1. MgZrCo₃F₁₂ (I222, no. 23): ML-r²SCAN+U shifted to the HSE06 gap limiting efficiency of a 0.5-micrometre-thick solar cell based on the direct absorption spectrum 0 %